Estimated by a model fitted to DFT

ML-r2SCAN+rVV10 run on B2 NdZn(110) with a B2 NdCd(110) overlayer finished: work of separation W_sep = 2.35 J m⁻²
ML-r2SCAN+rVV10 run on cubic LaPb3(100) with a cubic Cu3Au(100) overlayer finished: work of separation W_sep = 2.12 J m⁻²